Surrogate-model predictions

P4/mbm V3B2(100)/P6/mmm AlB2(10-12) interface by ML-predicted r2SCAN+rVV10 => work of separation W_sep 4.59 J/m²